Learned estimates of DFT results for real and hypothetical materials.

ML-DFT (r2SCAN) predicts that a neutral Ag vacancy in Ag2CdSb2 (P21/c) (Ag-rich) has a formation enthalpy of 0.31 eV.
ML-DFT (r2SCAN) predicts that CsK2PuF6 (R3) has a formation energy from the elements of -3.39 eV/atom.